* intermetallic Y₆Ru₅Zn (No. 71): ML-DFT-r2SCAN Im ε_inter at ħω = 3 eV 10.7
* SrRh₆SiP₃ (No. 187): ML-DFT-r2SCAN Im ε_inter at ħω = 3 eV 14.8
* Ba₂Sc₃In₂Pt₉Au₄ (No. 123): ML-DFT-r2SCAN Im ε_inter at ħω = 3 eV 12.0
* intermetallic Sr₄SnBi (No. 123): ML-DFT-r2SCAN Im ε_inter at ħω = 3 eV 10.1
* LaAg2 (Cmmm): ML-DFT-r2SCAN Im ε_inter at ħω = 3 eV 6.51
* α-zirconium diantimonide: ML-r2SCAN+rVV10 Im ε_inter at ħω = 3 eV 21.2
* LaGeSi (No. 74): ML-DFT-r2SCAN Im ε_inter at ħω = 3 eV 12.7
* Nb₄AuSiC₂ (No. 187): ML-DFT-r2SCAN Im ε_inter at ħω = 3 eV 16.5
* La₂Ni₃SSb₄ (No. 115): ML-DFT-r2SCAN Im ε_inter at ħω = 3 eV 11.5
* CaYLi10 (Pmmm): ML-DFT-r2SCAN Im ε_inter at ħω = 3 eV 1.56
* intermetallic ScHfRhCu (No. 216): ML-DFT-r2SCAN Im ε_inter at ħω = 3 eV 8.0
* PTiSe (No. 166): ML-r2SCAN+rVV10 Im ε_inter at ħω = 3 eV 13.1
* intermetallic LiAg (No. 227): ML-DFT-r2SCAN Im ε_inter at ħω = 3 eV 1.93
* Ba2Au4Ga3Al (P-4m2): ML-DFT-r2SCAN Im ε_inter at ħω = 3 eV 6.05
* intermetallic Zr₃HfGa₃ (No. 12): ML-DFT-r2SCAN Im ε_inter at ħω = 3 eV 11.9
* NaZn (Cmmm): ML-DFT-r2SCAN Im ε_inter at ħω = 3 eV 3.72